Surrogate-model predictions

| Crystal | Case | Theory | Eb (positive = bound) for (Fe_Hf–Se_O)^+3 from Fe_Hf^-1 + Se_O^+4 [eV] |
|---|---|---|---|
| m-hafnia | Fe_Hf-Se_O | surrogate HSE06 | 2.28 |